Estimated by a model fitted to DFT

estimated r2SCAN+rVV10 predicts that P4/mbm Hf3Ge2(110) on P63/mmc Tc(10-11) has a work of separation of 5.05 J/m². estimated r2SCAN+rVV10 gives Fm-3m Ir(111) on Pn-3m Ag2O(110) (remark: this method failed a lab check: work of separation) a work of separation of 2.4 J/m².